Estimated by a model fitted to DFT

| crystal | space group | case | theory | remark | result |
|---|---|---|---|---|---|
| diamond-cubic Ge | - | interstitial N atom adjacent to In substituting for Ge | surrogate HSE06 | - | energy released by the reaction In_Ge(-1) + N_i(0) → In_Ge–N_i(-1) 0.36 eV |
| wurtzite GaN | - | C_N-Cl_N complex | ML-estimated HSE06 | - | binding energy for E_F pinned at the conduction band's bottom 0.7 eV |
| HfZrO4 | Pc | B on Hf's site next to a vacancy of Hf, an ordered alloy | ML-predicted HSE06 | shallow levels aren't counted | -3/-5 level, VBM-referenced 2.14 eV |
| zinc-blende GaAs | - | substitutional oxygen on the arsenic sublattice beside molybdenum at a gallium site | surrogate HSE06 | shallow levels aren't counted | ε(+1/0) − E_V 0.67 eV |
| θ-Al2O3 | C2/m | Ag on the Al sublattice paired with one Cr atom in an interstitial position at nearest-neighbour distance | ML-HSE06 | shallow levels aren't counted | thermodynamic -1/-2 level above the valence band 5.97 eV |
| rock-salt MgO | - | interstitial Ar atoms, q = -2 | ML-predicted r2SCAN | - | migration barrier 1.36 eV |
| polar orthorhombic HfO2 | - | nearest-neighbour configuration of Li at an interstitial site and substitutional Sn on the Hf site | surrogate HSE06 | shallow levels aren't counted | +1/-1 transition level relative to the CBM (downward) 1.66 eV |
| anatase TiO2 | - | one Mn atom in an interstitial position and Al occupying one Ti site side by side | ML-estimated HSE06 | - | complex binding energy with E_F at the conduction band's bottom 0.24 eV |